Estimated by a model fitted to DFT

Compound  Method  Remark  Work of separation W$_{sep}$ [J m-2]
hexagonal YGa$_2$(0001) on a D022 NbGa$_3$(112) substrate  ML-r2SCAN+rVV10  -  2.63
Cmcm DyCl3(010) on P21/c Pb2O3(10-1)  ML-r2SCAN+rVV10  -  0.3
orthorhombic AuSn$_4$(001) on an orthorhombic BaZnOS(110) substrate  ML-r2SCAN+rVV10  this method failed a lab check: work of separation  0.88
hexagonal NiSb(0001) on a tetragonal Hf$_2$Ge(112) substrate  ML-r2SCAN+rVV10  -  3.82
tetragonal YSi$_2$(101) on a fcc Cu(100) substrate  ML-r2SCAN+rVV10  -  2.55
Pnma Ru4Si3(001) on R-3c LaAlO3(01-12)  ML-r2SCAN+rVV10  this method failed a lab check: work of separation  1.57
cubic LaPb$_3$(100) on an orthorhombic PdSi(101) substrate  ML-r2SCAN+rVV10  -  1.96
hexagonal Co(10$\bar{1}$1) on a L21 Co$_2$FeAl(110) substrate  ML-r2SCAN+rVV10  -  4.92
rock-salt MgO(100) on an orthorhombic SrN$_6$(001) substrate  ML-r2SCAN+rVV10  -  0.49
zinc-blende ZnTe(111)A on a cubic SnTe(111) substrate  ML-r2SCAN+rVV10  -  0.49
bcc Na(100) on a tetragonal BiOI(001) substrate  ML-r2SCAN+rVV10  this method failed a lab check: work of separation  0.62
F-43m ZnS(110) on P42/mnm MgF2(100)  ML-r2SCAN+rVV10  -  0.29
Fm-3m Pt(110) on I41/amd WB(001)  ML-r2SCAN+rVV10  -  4.64
tetragonal K$_2$UO$_4$(001) on an orthorhombic Ba$_3$P$_4$(110) substrate  ML-r2SCAN+rVV10  -  0.41
tetragonal TaAs(103) on a hexagonal Ti(0001) substrate  ML-r2SCAN+rVV10  -  3.95
tetragonal Nb$_3$Si(100) on a β-Ta$_2$N(10$\bar{1}$0) substrate  ML-r2SCAN+rVV10  -  5.09
hexagonal Tc(10$\bar{1}$1) on a tetragonal WO$_3$(001) substrate  ML-r2SCAN+rVV10  this method failed a lab check: work of separation  1.65
Pt(001) on Ti2N(101) (anti-rutile structure)  ML-r2SCAN+rVV10  this method has passed no lab check, and failed one on pairs that react  4.68
orthorhombic Cu$_3$Ge(001) on a cubic LuRh$_2$(100) substrate  ML-r2SCAN+rVV10  -  3.11
cubic Ca(110) on a monoclinic MoO$_2$(010) substrate  ML-r2SCAN+rVV10  -  2.57
orthorhombic SrCO$_3$(101) on a monoclinic TaON(100) substrate  ML-r2SCAN+rVV10  -  1.09
1T'-MoTe$_2$(001) on a monoclinic HfTe$_3$(001) substrate  ML-r2SCAN+rVV10  -  0.3
Fm-3m Th(100) on Fm-3m NaF(100)  ML-r2SCAN+rVV10  this method failed a lab check: work of separation  0.36
Fd-3m LaRu2(111) on Fm-3m Al(110)  ML-r2SCAN+rVV10  -  3.1
hexagonal BaAg$_5$(0001) on a bcc Na(100) substrate  ML-r2SCAN+rVV10  -  1.12
Zr(0001)/TaN-ended ε-TaN-structured TaN(0001) interface  ML-r2SCAN+rVV10  this method has passed no lab check, and failed one on pairs that react  5.18
AgMg(110)/NbC(110) interface  ML-r2SCAN+rVV10  this method has passed no lab check, and failed one on pairs that react  2.6
orthorhombic IrGe(011) on a cubic YIr$_2$(110) substrate  ML-r2SCAN+rVV10  -  3.66
orthorhombic Pd$_2$B(010) on a cubic LaTe(100) substrate  ML-r2SCAN+rVV10  -  2.1
triclinic Nb$_2$Se$_9$(010) on a monoclinic Ga$_2$O$_3$(100) substrate  ML-r2SCAN+rVV10  -  0.28
hexagonal SrAg$_5$(10$\bar{1}$0) on a hexagonal MoTe$_2$(0001) substrate  ML-r2SCAN+rVV10  this method failed a lab check: work of separation  0.89
fcc Al(111) on a bcc W(100) substrate  ML-r2SCAN+rVV10  -  4.8